Estimated by a model fitted to DFT

Calculations on Ta(i), q = +4 in SiC (4H) with ML-estimated r2SCAN yield an activation energy for migration of 2.06 eV.